Estimated by a model fitted to DFT

| Formula | Functional | Remark | Ideal work of separation [J m⁻²] |
|---|---|---|---|
| film of C2/c BiO2 (100) on Pnma GdGaO3 (001) | ML-r2SCAN+rVV10 | - | 1.22 |
| film of P63/mcm Hf5Al3N (10-10) on P63/mcm Sc5Ge3 (10-10) | ML-r2SCAN+rVV10 | - | 3.79 |
| film of Fm-3m Pt (100) on I4/mmm Sr4As2O (101) | ML-r2SCAN+rVV10 | this method failed a lab check: work of separation | 2.44 |
| film of Fm-3m HfB12 (100) on Pnma Cr3C (011) | ML-r2SCAN+rVV10 | - | 5.21 |
| film of Fm-3m TiN (100) on Fd-3m LaMg2 (111) | ML-r2SCAN+rVV10 | - | 1.38 |
| film of I-42m V3S (110) on I4/mmm WSi2 (001) | ML-r2SCAN+rVV10 | - | 3.68 |
| film of R-3m B6As (10-11) on P42/nmc HfO2 (100) | ML-r2SCAN+rVV10 | - | 1.34 |
| film of Fm-3m BaS (100) on P63/mmc SrAgP (10-12) | ML-r2SCAN+rVV10 | - | 0.76 |
| film of Pna21 CdP2 (100) on P-4m2 CdZnTe2 (100) [zincblende (110)] | ML-r2SCAN+rVV10 | - | 0.47 |
| film of I4/mmm Sr3Ti2O7 (001) on I-42m Cu2HgSiTe4 (001) | ML-r2SCAN+rVV10 | - | 0.66 |
| film of Pm-3m TiRu (111) on P4/mmm TiAl (101) | ML-r2SCAN+rVV10 | - | 4.29 |
| film of P213 RuSi (100) on Fm-3m MgO (100) | ML-r2SCAN+rVV10 | - | 0.88 |
| R-3m Ba3As2O8(0001) on Fm-3m PbS(100) | ML-r2SCAN+rVV10 | - | 0.41 |
| film of Pnma SrRuO3 (010) on P63/mmc Ru (10-10) | ML-r2SCAN+rVV10 | - | 3.64 |
| film of P4/mmm TaRu (101) on P-6m2 ZrTe (11-20) | ML-r2SCAN+rVV10 | - | 2.39 |
| film of P4132 Ta3Al2C (110) on R-3m B (11-20) | ML-r2SCAN+rVV10 | this method failed a lab check: work of separation | 4.08 |
| Os (0001)/BeO (10−10) interface | ML-r2SCAN+rVV10 | this method failed a lab check: a work of adhesion's change between two substrates | 1 |
| Tl (0001)/Ti-terminated Ti2SnC (0001) interface | ML-r2SCAN+rVV10 | this method has passed no lab check, and failed one on pairs that react | 2.32 |
| Re(0001) on Si-ended Ti3SiC2(0001) (312 MAX structure) | ML-r2SCAN+rVV10 | this method has passed no lab check, and failed one on pairs that react | 4.56 |
| film of P42/mnm MoO2 (001) on Fd-3m LaNi2 (110) | ML-r2SCAN+rVV10 | - | 2.35 |
| Os (0001)/MoB2 (01−12) interface | ML-r2SCAN+rVV10 | this method has passed no lab check, and failed one on pairs that react | 4.07 |
| film of Fm-3m Al (110) on F-43m ZnS (100) | ML-r2SCAN+rVV10 | this method failed a lab check: work of separation | 0.99 |
| Ce (001)/LiTaO3 (10−10) interface | ML-r2SCAN+rVV10 | this method failed a lab check: a work of adhesion's change between two substrates | 1.79 |
| film of R-3m Al4C3 (0001) on P-3m1 Cs2PtC2 (10-10) | ML-r2SCAN+rVV10 | - | 0.38 |